| Crystal | Symmetry | Method | Spin-orbit-induced spin splitting in the valence band [meV] |
|---|---|---|---|
| tetragonal NiCu4F10 | I4/mmm, no. 139 | ML-r²SCAN with spin–orbit coupling | 0.00 |
| hexagonal Ag2HfO3 | P63, no. 173 | ML-r²SCAN with spin–orbit coupling | 12.95 |
| triclinic C13H9ClN2O2P | P-1, no. 2 | ML-r²SCAN with spin–orbit coupling | 0.00 |
| monoclinic (NH4)2CrO4 | C2/m, no. 12 | ML-r²SCAN with spin–orbit coupling | 0.00 |
| NaPbGaO3 | P21/m | ML-r²SCAN with spin–orbit coupling | 0.00 |
| orthorhombic Rb2ZnGe | Cmcm, no. 63 | ML-r²SCAN with spin–orbit coupling | 0.00 |
| tetragonal Sn7TiO16 | I-4m2, no. 119 | ML-r²SCAN with spin–orbit coupling | 0.01 |
| monoclinic BiPH10C6BrCl | C2/c, no. 15 | ML-r²SCAN with spin–orbit coupling | 0.00 |
| Na3IBr2 | Immm | ML-r²SCAN with spin–orbit coupling | 0.00 |
| hexagonal Ba2Mg2As2O | P63/mmc, no. 194 | ML-r²SCAN with spin–orbit coupling | 0.00 |
| monoclinic ZnHgTe2 | Pm, no. 6 | ML-r²SCAN with spin–orbit coupling | 4.70 |
| tetragonal BaThO2S | P4/mmm, no. 123 | ML-r²SCAN with spin–orbit coupling | 0.00 |
| rhombohedral Mg3TaON3 | R3m, no. 160 | ML-r²SCAN with spin–orbit coupling | 0.15 |
| monoclinic Na2Li8O5 | C2/m, no. 12 | ML-r²SCAN with spin–orbit coupling | 0.00 |
| Ca6N3H2Cl | P-3m1 | ML-r²SCAN with spin–orbit coupling | 0.00 |
| orthorhombic C5H3NO3Ge | Pna21, no. 33 | ML-r²SCAN with spin–orbit coupling | 0.02 |
| triclinic C12H22B12Cl12N4 | P-1, no. 2 | ML-r²SCAN with spin–orbit coupling | 0.00 |
| rhombohedral Y3ZrO6 | R-3, no. 148 | ML-r²SCAN with spin–orbit coupling | 0.00 |
| monoclinic Ag2HgGeTe2Se2 | C2, no. 5 | ML-r²SCAN with spin–orbit coupling | 62.00 |
| rhombohedral AcAg(SeO4)2 | R-3, no. 148 | ML-r²SCAN with spin–orbit coupling | 0.00 |
| C5H5ClCuN2O3 | C2/c | ML-r²SCAN with spin–orbit coupling | 0.00 |
| rhombohedral Zr2FeRhS2 | R3m, no. 160 | ML-r²SCAN with spin–orbit coupling | 1.36 |
| monoclinic CsNaZnH4 | P21/m, no. 11 | ML-r²SCAN with spin–orbit coupling | 0.00 |
| Sr6N3H2Br | P-3m1 | ML-r²SCAN with spin–orbit coupling | 0.00 |
| monoclinic Rb2Sr4Ag3Sb3 | Cc, no. 9 | ML-r²SCAN with spin–orbit coupling | 10.59 |
| cubic Sn6ZrO8 | F-43m, no. 216 | ML-r²SCAN with spin–orbit coupling | 0.00 |
| RbNaGa2H8 | C2 | ML-r²SCAN with spin–orbit coupling | 0.17 |
| monoclinic HAs2VO6 | P21/c, no. 14 | ML-r²SCAN with spin–orbit coupling | 0.00 |
| orthorhombic Ba3HfF10 | Cmcm, no. 63 | ML-r²SCAN with spin–orbit coupling | 0.00 |
| Sr3ClO6 | R-3 | ML-r²SCAN with spin–orbit coupling | 0.00 |
| BaNaTeF | P4/nmm | ML-r²SCAN with spin–orbit coupling | 0.00 |
| Fr4La3NdV8O28 | P-1 | ML-r²SCAN with spin–orbit coupling | 0.00 |